# Neural-network predictions for materials that may not exist (not calculations)

Ga2AsP(110)–Pt3Zn interface
functional: ML-DFT-r2SCAN
interfacial energy: 0.1 J/m2

N-terminated diamond(100)–TiCr2 interface
functional: ML-DFT-r2SCAN
interfacial energy: 1.6 J/m2

AlN(000-1)–TiAl2 interface
functional: ML-DFT-r2SCAN
interfacial energy: 2.0 J/m2

InGaP2(001)–Au interface
functional: ML-DFT-r2SCAN
interfacial energy: 0.4 J/m2

GaAs(100)–Hf5Sn3 interface
functional: ML-DFT-r2SCAN
interfacial energy: 0.0 J/m2

CdSe(000-1)–TaB2 interface
functional: ML-DFT-r2SCAN
interfacial energy: 0.8 J/m2

IrGa on In2AsP(110)
functional: ML-DFT-r2SCAN
interfacial energy: 0.7 J/m2

In2AsP(110)–Ni2B interface
functional: ML-DFT-r2SCAN
interfacial energy: 1.1 J/m2